Neural-network predictions for known or invented materials:

Formula	Symmetry	Case	Theory	Ionization potential [eV]
Na3GaS3	P21/c	(10-2) surface, from the bulk band edges	ML-HSE06	5.3
B2O3	Cmc21, No. 36	(1 0 0) facet, from the bulk band edges	ML-r²SCAN	9.3
Rb2Pt(CN)4	Imma, No. 74	(1 3 0) facet, from the bulk band edges	ML-HSE06	6.7
ScNbO3	Cmc21, No. 36	(1 0 0) facet, from the bulk band edges	ML-r2SCAN+U	3.6